Surrogate-model predictions

α-quartz SiO2 (space group P3221), interstitial O as a nearest neighbour of Mg at a site normally held by Si
functional: ML-HSE06
binding energy of the complex formed via Mg_Si(+1) + O_i(+1) → Mg_Si–O_i(+2): 2.57 eV

diamond cubic Si (space group Fd-3m), B_Si-Fe_Si pair
functional: ML-estimated HSE06
binding energy (positive if they attract) (between neutral defects): 0.86 eV

hexagonal La2O3, Co_i interstitial beside a bromine atom occupying an oxygen site
functional: ML-predicted HSE06
fixed-charge binding energy for Br_O(+1) + Co_i(+1) → Br_O–Co_i(+2): 0.1 eV

zinc-blende AlAs (space group F-43m), missing As atom beside Ga replacing an Al atom
functional: ML-predicted HSE06
binding energy evaluated at the conduction band's bottom: 0.42 eV